- amorphous ZnO–Ga$_2$O$_3$–SnO$_2$–In$_2$O$_3$ (48.1 mol% ZnO, 16.5 mol% Ga$_2$O$_3$, 25.3 mol% SnO$_2$, 10.1 mol% In$_2$O$_3$): ML-r²SCAN+rVV10 (remark: a learned potential made the glass) density 6.01 g/cm³